BiCuO$_{2}$F (space group I$\bar{4}$2m, #121), at T = 300 K by ML-r2SCAN+rVV10 => C$_{V}$ per unit volume 2.62 MJ/(m³ K)
La$_{4}$Nd$_{2}$Hf$_{3}$C$_{6}$N$_{18}$ (space group Cm, #8), at T = 300 K by ML-DFT (r2SCAN) => C$_{V}$ per unit volume 2.03 MJ/(m³ K)
Ba(OH)Cl (space group P212121), at 300 K by ML-DFT (r2SCAN) => C$_{V}$ per unit volume 1.61 MJ/(m³ K)
Cs2PtCl4 (space group P4/mmm, tetragonal), at 300 K by ML-r2SCAN+rVV10 => C$_{V}$ per unit volume 1.11 MJ/(m³ K)
BiGaSb$_{2}$O$_{8}$ (space group C2/c, #15), at T = 300 K by ML-DFT (r2SCAN) => C$_{V}$ per unit volume 2.58 MJ/(m³ K)
Cu2CdGeTe3S (space group Cm), at 300 K by ML-r2SCAN+rVV10 => C$_{V}$ per unit volume 1.53 MJ/(m³ K)
Lu2MgMnO6 (space group P2/c), at 300 K by ML-r2SCAN+U => C$_{V}$ per unit volume 2.92 MJ/(m³ K)
MgCl$_{2}$ (space group R$\bar{3}$m, #166), at T = 300 K by ML-r2SCAN+U+rVV10 => C$_{V}$ per unit volume 1.69 MJ/(m³ K)
Na$_{2}$SnAs$_{2}$ (space group Ibam, #72), at T = 300 K by ML-r2SCAN+rVV10 => C$_{V}$ per unit volume 1.49 MJ/(m³ K)
Ba$_{2}$ScInSe$_{5}$ (space group Cmc2$_{1}$, #36), at T = 300 K by ML-r2SCAN+rVV10 => C$_{V}$ per unit volume 1.39 MJ/(m³ K)
Mg4TaPN6 (space group P2_1), at 300 K by ML-DFT (r2SCAN) => C$_{V}$ per unit volume 2.47 MJ/(m³ K)
Ba$_{4}$Sr$_{2}$Mg$_{3}$Sb$_{3}$P$_{3}$ (space group Amm2, #38), at T = 300 K by ML-r2SCAN+rVV10 => C$_{V}$ per unit volume 1.26 MJ/(m³ K)
MgCd$_{2}$SrTe$_{4}$ (space group I$\bar{4}$, #82), at T = 300 K by ML-r2SCAN+rVV10 => C$_{V}$ per unit volume 1.09 MJ/(m³ K)
LaY$_{3}$Se$_{6}$ (space group P2$_{1}$/m, #11), at T = 300 K by ML-r2SCAN+rVV10 => C$_{V}$ per unit volume 1.47 MJ/(m³ K)
In$_{2}$MgTiO$_{6}$ (space group P2$_{1}$/c, #14), at T = 300 K by ML-DFT (r2SCAN) => C$_{V}$ per unit volume 2.91 MJ/(m³ K)
SrTi$_{2}$O$_{5}$ (space group Pnma, #62), at T = 300 K by ML-DFT (r2SCAN) => C$_{V}$ per unit volume 2.39 MJ/(m³ K)
Mg$_{2}$SnO$_{4}$ (space group C2/m, #12), at T = 300 K by ML-DFT (r2SCAN) => C$_{V}$ per unit volume 2.53 MJ/(m³ K)
Ba$_{3}$TcO$_{6}$ (space group C2/m, #12), at T = 300 K by ML-DFT (r2SCAN) => C$_{V}$ per unit volume 2.09 MJ/(m³ K)
SrCu$_{2}$(BO$_{3}$)$_{2}$ (space group I$\bar{4}$2m, #121), at T = 300 K by ML-r2SCAN+U => C$_{V}$ per unit volume 2.25 MJ/(m³ K)
BaP$_{2}$TeO$_{8}$ (space group R32, #155), at T = 300 K by ML-DFT (r2SCAN) => C$_{V}$ per unit volume 1.98 MJ/(m³ K)
Li2Zn2Sn4O11 (space group P-1), at 300 K by ML-DFT (r2SCAN) => C$_{V}$ per unit volume 2.62 MJ/(m³ K)
InRuO$_{4}$ (space group Cmcm, #63), at T = 300 K by ML-r2SCAN+U => C$_{V}$ per unit volume 2.53 MJ/(m³ K)
Mg$_{4}$Mo$_{3}$O$_{12}$ (space group Pnma, #62), at T = 300 K by ML-r2SCAN+U => C$_{V}$ per unit volume 2.47 MJ/(m³ K)
RbPdPaS$_{3}$ (space group Cmcm, #63), at T = 300 K by ML-r2SCAN+rVV10 => C$_{V}$ per unit volume 1.59 MJ/(m³ K)